{"formula": "monolayer ZrS3 on a PtTe electrode", "xc": "ML-r²SCAN+rVV10", "work per unit area to rigidly separate the interface [J m-2]": 0.30}
{"formula": "monolayer SnO on a Ti3C2Cl2 electrode", "xc": "ML-r²SCAN+rVV10", "work per unit area to rigidly separate the interface [J m-2]": 0.19}
{"formula": "monolayer BiOBr on an IrTe2 electrode", "xc": "ML-r²SCAN+rVV10", "work per unit area to rigidly separate the interface [J m-2]": 0.23}
{"formula": "monolayer GeS on a RuO2(110) electrode", "xc": "ML-r²SCAN+rVV10", "work per unit area to rigidly separate the interface [J m-2]": 2.06}